Machine-learning estimates, not calculations

At the ML-r²SCAN level, Fe hopping between interstitial positions in θ-Al<sub>2</sub>O<sub>3</sub> (C2/m) (q=+2) shows a migration barrier of 0.55 eV. At the ML-estimated r²SCAN level, Pd hopping between interstitial positions in ordered zinc-blende InGaAs<sub>2</sub> (P-4m2) (q=+1) shows a migration barrier of 0.28 eV. According to surrogate r²SCAN, Ge hopping between interstitial positions in zinc-blende BN (F-43m) (q=+2) has a migration barrier of 2.64 eV. According to estimated r²SCAN, Fe hopping between interstitial positions in diamond-cubic C (Fd-3m) (q=+2) has a migration barrier of 2 eV. According to surrogate HSE06, vacancy-assisted diffusion of substitutional vanadium on Si sites in 4H-SiC (P6<sub>3</sub>mc) (q=0) has a migration barrier of 5.54 eV. According to estimated r²SCAN, Fe migration by the interstitial mechanism in SnO2 (P42/mnm) (rutile, charge +3) has a migration barrier of 0.53 eV. At the surrogate r²SCAN level, N migration by the interstitial mechanism in ZnO (P63mc) (wurtzite, charge -1) shows a migration barrier of 1.35 eV. According to surrogate r²SCAN, vacancy-assisted diffusion of substitutional Sr on Zr sites in rock-salt ZrN (Fm-3m) has a migration barrier of 3.59 eV.